Approximate values from a learned model for possibly hypothetical materials (not calculations)

When monolayer WS2 on In(001) is calculated with ML-r2SCAN+rVV10 with HSE06 band edges (remark: this method failed a lab check), the n-type SBH is 0.48 eV. When α-In2Se3 monolayer (tetrahedral In down) contacted by Mo(110) is calculated with ML-r2SCAN+rVV10 with HSE06 band edges (remark: this method failed a lab check), the n-type SBH is 0.50 eV. When WS2 monolayer contacted by RuAl(110) is calculated with ML-r2SCAN+rVV10 with HSE06 band edges (remark: this method failed a lab check), the n-type SBH is 0.84 eV. When monolayer PtS2 on TiSe2 is calculated with ML-r2SCAN+rVV10 with HSE06 band edges (remark: this method failed a lab check), the n-type SBH is 1.18 eV. We ran ML-r2SCAN+rVV10 with HSE06 band edges on PbI2 monolayer contacted by TiSe2 (remark: this method failed a lab check) and found that its n-type SBH is 1.26 eV. When monolayer GaS on Mg(10-10) is calculated with ML-r2SCAN+rVV10 with HSE06 band edges (remark: this method failed a lab check), the n-type SBH is 0.35 eV. When SnSe2 monolayer contacted by HfN(100) is calculated with ML-r2SCAN+rVV10 with HSE06 band edges (remark: this method failed a lab check), the n-type SBH is 0.00 eV. When MoSi2N4 monolayer contacted by TaN(100) is calculated with ML-r2SCAN+rVV10 with HSE06 band edges (remark: this method failed a lab check), the n-type SBH is -0.15 eV. When GaSe monolayer contacted by AuIn2(111) is calculated with ML-r2SCAN+rVV10 with HSE06 band edges (remark: this method failed a lab check), the n-type SBH is 0.77 eV. We ran ML-r2SCAN+rVV10 with HSE06 band edges on GeSe monolayer contacted by Zn(10-10) (remark: this method failed a lab check) and found that its n-type SBH is 0.85 eV. We ran ML-r2SCAN+rVV10 with HSE06 band edges on GeS monolayer contacted by Pb(100) (remark: this method failed a lab check) and found that its n-type SBH is 0.88 eV. We ran ML-r2SCAN+rVV10 with HSE06 band edges on MoSSe monolayer (Se side down) contacted by Ru(0001) (remark: this method failed a lab check) and found that its n-type SBH is 0.93 eV. We ran ML-r2SCAN+rVV10 with HSE06 band edges on ZrNCl monolayer contacted by Td-WTe2 (remark: this method failed a lab check) and found that its n-type SBH is 0.21 eV. When GeS monolayer contacted by NiTe2 is calculated with ML-r2SCAN+rVV10 with HSE06 band edges (remark: this method failed a lab check), the n-type SBH is 1.35 eV. We ran ML-r2SCAN+rVV10 with HSE06 band edges on Bi2Te3 monolayer contacted by Bi(01-12) (remark: this method failed a lab check) and found that its n-type SBH is -0.65 eV. When monolayer TiS3 on Sn(100) is calculated with ML-r2SCAN+rVV10 with HSE06 band edges (remark: this method failed a lab check), the n-type SBH is 0.23 eV. When HfS2 monolayer contacted by Cu(111) is calculated with ML-r2SCAN+rVV10 with HSE06 band edges (remark: this method failed a lab check), the n-type SBH is 0.25 eV. When WS2 monolayer contacted by Cu(100) is calculated with ML-r2SCAN+rVV10 with HSE06 band edges (remark: this method failed a lab check), the n-type SBH is 0.64 eV. When PtS2 monolayer contacted by Os(10-10) is calculated with ML-r2SCAN+rVV10 with HSE06 band edges (remark: this method failed a lab check), the n-type SBH is 1.52 eV. When h-BN monolayer contacted by Cd(10-10) is calculated with ML-r2SCAN+rVV10 with HSE06 band edges (remark: this method failed a lab check), the n-type SBH is 2.71 eV. We ran ML-r2SCAN+rVV10 with HSE06 band edges on WSe2 monolayer contacted by ZrSiS (remark: this method failed a lab check) and found that its n-type SBH is 1.35 eV. When Sb2Te3 monolayer contacted by Y(10-10) is calculated with ML-r2SCAN+rVV10 with HSE06 band edges (remark: this method failed a lab check), the n-type SBH is 0.02 eV. When ZrS2 monolayer contacted by 1T-TaS2 is calculated with ML-r2SCAN+rVV10 with HSE06 band edges (remark: this method failed a lab check), the n-type SBH is 0.35 eV. When TiS3 monolayer contacted by AuIn2(111) is calculated with ML-r2SCAN+rVV10 with HSE06 band edges (remark: this method failed a lab check), the n-type SBH is 0.17 eV.